Output of a DFT surrogate for real and hypothetical materials (not simulated directly)

ML-r2SCAN+rVV10 with HSE06 band edges run on TaSi2(10-10)/YTaO4(001) (remark: this method failed a lab check) finished: Schottky barrier Φn = 1.1 eV
ML-r2SCAN+rVV10 with HSE06 band edges run on VRh3(100)/Ag3AsS4(010) (remark: this method failed a lab check) finished: Schottky barrier Φn = 0.7 eV
ML-r2SCAN+rVV10 with HSE06 band edges run on Pm-3m LaCd(100) on P42/mnm SnO2(110) (remark: this method failed a lab check) finished: Schottky barrier Φn = -0.7 eV
ML-r2SCAN+rVV10 with HSE06 band edges run on Pt(100)/Li2AgSb(100) (remark: this method failed a lab check) finished: Schottky barrier Φn = 1.0 eV
ML-r2SCAN+rVV10 with HSE06 band edges run on Im-3m Nb(100) on Pnma CsPbBr3(010) (remark: this method failed a lab check) finished: Schottky barrier Φn = 0.8 eV
ML-r2SCAN+rVV10 with HSE06 band edges run on I4/mmm WSi2(110) on C2/m Ga2O3(100) (remark: this method failed a lab check) finished: Schottky barrier Φn = 0.2 eV
ML-r2SCAN+rVV10 with HSE06 band edges run on Sb(0001)/B6O(10-11) (remark: this method failed a lab check) finished: Schottky barrier Φn = 1.4 eV
ML-r2SCAN+rVV10 with HSE06 band edges run on TaB2(0001)/LuTaO4(010) (remark: this method failed a lab check) finished: Schottky barrier Φn = 1.1 eV
ML-r2SCAN+rVV10 with HSE06 band edges run on Rh(111)/BaClF(001) (P4/nmm) (remark: this method failed a lab check) finished: Schottky barrier Φn = 2.8 eV
ML-r2SCAN+rVV10 with HSE06 band edges run on P63/mmc MnAs(10-10) on Fm-3m LiBr(100) (remark: this method failed a lab check) finished: Schottky barrier Φn = 3.7 eV
ML-r2SCAN+rVV10 with HSE06 band edges run on R-3m Ti5Al2C3(0001) on Fm-3m SrO(100) (remark: this method failed a lab check) finished: Schottky barrier Φn = 0.5 eV
ML-r2SCAN+rVV10 with HSE06 band edges run on HoTl(100)/SrCaGe(100), coincidence cell 3 (remark: this method failed a lab check; 4f levels left out) finished: Schottky barrier Φn = 0.1 eV
ML-r2SCAN+rVV10 with HSE06 band edges run on AlB2-type YSi2(10-10)/GdTaO4(001) (remark: this method failed a lab check; 4f levels left out) finished: Schottky barrier Φn = 1.1 eV
ML-r2SCAN+rVV10 with HSE06 band edges run on Pnma ZrPtGe(001) on Fm-3m MgO(100) (remark: this method failed a lab check) finished: Schottky barrier Φn = 3.1 eV
ML-r2SCAN+rVV10 with HSE06 band edges run on ZrTe2(0001)/CaO2(001) (remark: this method failed a lab check) finished: Schottky barrier Φn = 3.6 eV
ML-r2SCAN+rVV10 with HSE06 band edges run on PtSe2(0001)/CuGaO2(01-12) (remark: this method failed a lab check) finished: Schottky barrier Φn = 1.4 eV
ML-r2SCAN+rVV10 with HSE06 band edges run on Nb(110)/Hf2N2S(01-11) (remark: this method failed a lab check) finished: Schottky barrier Φn = 0.1 eV
ML-r2SCAN+rVV10 with HSE06 band edges run on MnPt(110)/AlN(10-10) (remark: this method failed a lab check) finished: Schottky barrier Φn = 3.2 eV
ML-r2SCAN+rVV10 with HSE06 band edges run on PrMg2(111)/BeSiN2(100) (remark: this method failed a lab check; 4f levels left out) finished: Schottky barrier Φn = 3.2 eV
ML-r2SCAN+rVV10 with HSE06 band edges run on TaSi2(10-10)/Mg4Ta2O9(0001) (remark: this method failed a lab check) finished: Schottky barrier Φn = 1.3 eV
ML-r2SCAN+rVV10 with HSE06 band edges run on TbAs(100)/SnF4(001) (remark: this method failed a lab check; 4f levels left out) finished: Schottky barrier Φn = 0.0 eV
ML-r2SCAN+rVV10 with HSE06 band edges run on hexagonal C(0001)/AgCu2PS4(010) (remark: this method failed a lab check) finished: Schottky barrier Φn = 1.0 eV
ML-r2SCAN+rVV10 with HSE06 band edges run on Zr3Al3C5(0001)/AlGaN2(010) [wurtzite (10-10)] (remark: this method failed a lab check) finished: Schottky barrier Φn = 1.8 eV
ML-r2SCAN+rVV10 with HSE06 band edges run on PdGa(100)/CsPbF3(100) (remark: this method failed a lab check) finished: Schottky barrier Φn = 1.6 eV
ML-r2SCAN+rVV10 with HSE06 band edges run on CuAl(11-2)/ilmenite-type CaSnO3(0001) (remark: this method failed a lab check) finished: Schottky barrier Φn = 0.1 eV
ML-r2SCAN+rVV10 with HSE06 band edges run on I4/mmm TiAl3(112) on P63/mmc Al5C3N(0001) (remark: this method failed a lab check) finished: Schottky barrier Φn = 0.7 eV
ML-r2SCAN+rVV10 with HSE06 band edges run on TiC(100)/InSb(100) (remark: this method failed a lab check) finished: Schottky barrier Φn = 0.1 eV
ML-r2SCAN+rVV10 with HSE06 band edges run on YSb(100)/BeTe(110) (remark: this method failed a lab check) finished: Schottky barrier Φn = 1.2 eV
ML-r2SCAN+rVV10 with HSE06 band edges run on Fm-3m LaTe(100) on I-42m Cu2CdSnS4(001) (remark: this method failed a lab check) finished: Schottky barrier Φn = 0.2 eV
ML-r2SCAN+rVV10 with HSE06 band edges run on Pm-3m Ti3AlC(110) on P3221 SiO2(10-10) (remark: this method failed a lab check) finished: Schottky barrier Φn = 2.6 eV
ML-r2SCAN+rVV10 with HSE06 band edges run on P63/mmc La(0001) on Fm-3m PbSe(100) (remark: this method failed a lab check) finished: Schottky barrier Φn = -0.1 eV
ML-r2SCAN+rVV10 with HSE06 band edges run on HfB2(10-11)/KYS2(0001) (remark: this method failed a lab check) finished: Schottky barrier Φn = 2.9 eV